Machine-learning estimates, not calculations

| Crystal | Functional | Remark | Result |
|---|---|---|---|
| BN(0001) (P63/mmc)/ScN(100) (Fm-3m) junction | ML-r2SCAN+rVV10 | - | separation work 0.4 J m-2 |
| K2Se3(110) (Cmc21)/MgGeO3(11-1) (C2/c) junction | ML-r2SCAN+rVV10 | - | separation work 0.7 J m-2 |
| LaNbO4(010) (C2/c)/LuPO4(110) (I41/amd) junction | ML-r2SCAN+rVV10 | - | separation work 1 J m-2 |
| Ni3Sn4(001) (C2/m)/NaYS2(10-14) (R-3m) junction | ML-r2SCAN+rVV10 | this method failed a lab check: work of separation | separation work 0.7 J m-2 |
| YCu5(10-10) (P6/mmm)/InBi(001) (P4/nmm) junction | ML-r2SCAN+rVV10 | - | separation work 1.3 J m-2 |
| Cr3C2(001) (Pnma)/MgSiAs2(101) (I-42d) junction | ML-r2SCAN+rVV10 | this method failed a lab check: work of separation | separation work 2.4 J m-2 |
| F-43m ScAuSn(100) on Fm-3m SnF3(100) | ML-r2SCAN+rVV10 | - | separation work 1 J m-2 |
| TaS3(10-1) (P21/m)/V(100) (Im-3m) junction | ML-r2SCAN+rVV10 | - | separation work 3.5 J m-2 |
| R-3m Sb(0001) on R-3 CaPdF6(01-12) | ML-r2SCAN+rVV10 | this method failed a lab check: work of separation | separation work 0.7 J m-2 |
| W2C(111) (Pbcn)/ZnAl2S4(100) (Fd-3m) junction | ML-r2SCAN+rVV10 | this method failed a lab check: work of separation | separation work 2.2 J m-2 |
| Ta(110) on HfGeO4(001) (scheelite structure) | ML-r2SCAN+rVV10 | this method failed a lab check: a work of adhesion's change between two substrates | ideal work of separation (W_sep) 3.3 J m-2 |
| PaIr3(100) (Pm-3m)/W(100) (Im-3m) junction | ML-r2SCAN+rVV10 | - | separation work 5.8 J m-2 |
| Cu(100) (Fm-3m)/PtO2(100) (Pnnm) junction | ML-r2SCAN+rVV10 | this method failed a lab check: work of separation | separation work 3 J m-2 |
| interface between Pd(111) and YSi(111) | ML-r2SCAN+rVV10 | this method has passed no lab check, and failed one on pairs that react | ideal work of separation (W_sep) 3.7 J m-2 |
| NiAs(10-11) (P63/mmc)/Ta3S2(010) (Aem2) junction | ML-r2SCAN+rVV10 | - | separation work 0.9 J m-2 |
| ZrGe2(010) (Cmcm)/LaCuOS(101) (P4/nmm) junction | ML-r2SCAN+rVV10 | this method failed a lab check: work of separation | separation work 1.8 J m-2 |
| LiPb(01-12) (R-3m)/CuBSe2(101) (I-42d) junction | ML-r2SCAN+rVV10 | this method failed a lab check: work of separation | separation work 0.9 J m-2 |
| Ni3C(10-14) (R-3c)/SrSe(100) (Fm-3m) junction | ML-r2SCAN+rVV10 | this method failed a lab check: work of separation | separation work 1.6 J m-2 |
| V8N(110) (P42/mnm)/BaSnO3(100) (Pm-3m) junction | ML-r2SCAN+rVV10 | this method failed a lab check: work of separation | separation work 3.5 J m-2 |
| NbRu(111) (P4/mmm)/Pd4Se(100) (P-421c) junction | ML-r2SCAN+rVV10 | - | separation work 4.4 J m-2 |
| LaGa2(0001) (P6/mmm)/AlSb(111)B (F-43m) junction | ML-r2SCAN+rVV10 | this method failed a lab check: work of separation | separation work 2.2 J m-2 |
| Er2O2Se(01-11) (P-3m1)/SrO(100) (Fm-3m) junction | ML-r2SCAN+rVV10 | - | separation work 0.8 J m-2 |
| BaZnO2(01-12) (P3121)/AgLaOS(001) (P4/nmm) junction | ML-r2SCAN+rVV10 | - | separation work 1 J m-2 |
| HfS3(001) (P21/m)/Ge(110) (Fd-3m) junction | ML-r2SCAN+rVV10 | - | separation work 0.5 J m-2 |
| Ba2BiSbO6(01-12) (R-3)/CuAlTe2(001) (I-42d) junction | ML-r2SCAN+rVV10 | - | separation work 0.9 J m-2 |
| Fe2B(101) (I4/mcm)/AgAlS2(101) (I-42d) junction | ML-r2SCAN+rVV10 | this method failed a lab check: work of separation | separation work 1.5 J m-2 |
| Mo3Ga(111) (Pm-3n)/Ti2Se(110) (Pnnm) junction | ML-r2SCAN+rVV10 | - | separation work 4.2 J m-2 |
| ZrRu(111) (Pm-3m)/Ta2N(0001) (P-31m) junction | ML-r2SCAN+rVV10 | - | separation work 5 J m-2 |
| La(0001) (P63/mmc)/Sr3V2O8(0001) (R-3m) junction | ML-r2SCAN+rVV10 | this method failed a lab check: work of separation | separation work 1 J m-2 |
| Nb3Al2C(100) (P4132)/Ta2Se3(10-1) (P21/m) junction | ML-r2SCAN+rVV10 | - | separation work 1.4 J m-2 |
| Nb(110) (Im-3m)/PbF2(111) (Fm-3m) junction | ML-r2SCAN+rVV10 | this method failed a lab check: work of separation | separation work 1.6 J m-2 |
| Hf5Si3(0001) (P63/mcm)/CaAg(010) (Cmcm) junction | ML-r2SCAN+rVV10 | - | separation work 1.9 J m-2 |